| Compound | Functional | n-SBH [eV] |
|---|---|---|
| V(110) coating on β-YF3-type YF3(111) | ML-r2SCAN+rVV10 with HSE06 band edges | 3.40 |
| Ga(010) coating on HfO2(100) (polar orthorhombic hafnia type) | ML-r2SCAN+rVV10 with HSE06 band edges | 1.76 |
| Fe(110) coating on monazite-type LaPO4(010) | ML-r2SCAN+rVV10 with HSE06 band edges | 3.23 |
| Cd(0001) coating on HfO2(210) (polar orthorhombic hafnia type) | ML-r2SCAN+rVV10 with HSE06 band edges | 2.34 |